Machine-learning estimates for possibly hypothetical materials:

We ran ML-r2SCAN+U on Hg and Li on each other's sites in Li2HgUF8 (I-4m2) (charge: 0) and found that its swap energy ΔE_swap for two nearby atoms is 0.33 eV.

When an amorphous SiO2/HfO2 gate stack with 75% Ra–25% Y oxide dipole layer is calculated with ML-r²SCAN (remark: a learned potential made the glass; this method failed a lab check; the HfO2 is largely crystalline), the V_th shift is -0.968 V.

We ran ML-r²SCAN on the IrLi2 (0001) surface (No. 194) and found that its work function φ is 2.47 eV.

We ran ML-HSE on the (01-11) surface plane of boron oxide (B2O3) (No. 152) (from the bulk band edges) and found that its ionisation energy is 9.61 eV.